Machine-learning estimates, not calculations

beta-Ga2O3 (C2/m), La at a site normally held by Ga with Be on the Ga sublattice as its nearest neighbour / estimated HSE06 (remark: shallow levels aren't counted) / transition level for +1/0 relative to the VBM 1.01 eV
Hf0.5Zr0.5O2 in hafnia's polar orthorhombic form, with Hf and Zr in alternate (001) planes, one Cu atom in an interstitial position with Re occupying one Hf site as its nearest neighbour / ML-estimated HSE06 (remark: shallow levels aren't counted) / -1/-2 level, VBM-referenced 4.91 eV
wurtzite AlN (P63mc), interstitial Co atom paired with the Sb_Al substitutional defect at nearest-neighbour distance / ML-predicted HSE06 (remark: shallow levels aren't counted) / position of the +3/+1 level above the VBM 2.69 eV
wurtzite GaN, nearest-neighbor pair of an O atom at an interstitial site and As replacing a N atom / ML-predicted HSE06 (remark: shallow levels aren't counted) / 0/-2 level relative to the VBM 2.55 eV
monoclinic HfO2 (P21/c), Ca on the Hf site paired with Ca on the Hf site / surrogate HSE06 (remark: shallow levels aren't counted) / transition level above valence band (0/-1) 1.07 eV
rutile SnO2 (P42/mnm), Ga occupying one Sn site and one C atom in place of a host O atom on neighbouring sites / ML-HSE06 (remark: shallow levels aren't counted) / (+3/+1) level measured from the valence band maximum 2.05 eV
4H-SiC (P63mc), complex of platinum at a silicon site and a silicon vacancy / estimated HSE06 (remark: shallow levels aren't counted) / location of ε(-2/-3) above the valence band edge 2.82 eV
orthorhombic Si2N2O, La on Si's site next to interstitial Na / surrogate HSE06 (remark: shallow levels aren't counted) / +2/+1 charge-state transition energy above the VBM 0.24 eV
C-type Sc2O3, substitutional As on the O sublattice paired with Sn substituting for Sc / ML-estimated HSE06 (remark: shallow levels aren't counted) / thermodynamic charge transition level (+1/0) from the valence band 2.22 eV
baddeleyite (ZrO2), complex of tantalum on the zirconium site and titanium on the zirconium site / ML-predicted HSE06 (remark: shallow levels aren't counted) / transition level above valence band (-1/-2) 5.14 eV
cubic BN, Ni_i defect and one Fe atom in place of a host B atom on neighbouring sites / ML-estimated HSE06 (remark: shallow levels aren't counted) / energy of the -1/-2 transition above the valence band top 5.73 eV
bixbyite In2O3 (Ia-3), 1NN complex of Zr occupying one In site with the Mn-on-In substitution / ML-estimated HSE06 (remark: shallow levels aren't counted) / +2/+1 thermodynamic level (from VBM) 1.1 eV